Estimates, from a fitted model

For each compound: ML-estimated thermal conductivity [W/(cm K)]; ML-estimated Debye θ [kelvin]
CsBiCl2O 0.00499, 140
orthorhombic intermetallic YMnZn [Cmcm] 0.0388, 290
Ag3NbO3.9Se0.1 0.0078, 210
lithium rubidium fluoride (Li<sub>0.3</sub>Rb<sub>0.7</sub>F) 0.0119, 260
intermetallic Ho<sub>2</sub>ZnGa<sub>2</sub> 0.144, 310
MgH<sub>1.69</sub>C<sub>0.31</sub> 0.0430, 600
sodium silver selenide (NaAgSe) 0.0078, 210
cadmium zinc telluride (Cd<sub>0.96</sub>Zn<sub>0.04</sub>Te) 0.0336, 160
thallium tin sulfide (Tl<sub>6</sub>Sn<sub>2</sub>S<sub>7</sub>) 0.00468, 130
scandium iron arsenide (ScFe<sub>4</sub>As<sub>12</sub>) 0.0326, 430
Rb9BiTe6 0.0053, 120
EuCa4As8 0.0115, 270
dysprosium gallium antimonide (Dy<sub>6</sub>GaSb<sub>2</sub>) 0.0276, 230
Gd2.94Al5Pb0.06O12 0.073, 620
ZnCoSiAs<sub>3</sub> 0.0287, 340
K0.0704Cu0.8096Ag0.1AlTe2 0.0211, 210